* TiSiTe bilayer: ML-r2SCAN+rVV10 (remark: this method failed a lab check) work of separation W_sep 0.46 J m⁻²
* bilayer MgAsSe3: ML-r2SCAN+rVV10 (remark: this method failed a lab check) work of separation W_sep 0.24 J m⁻²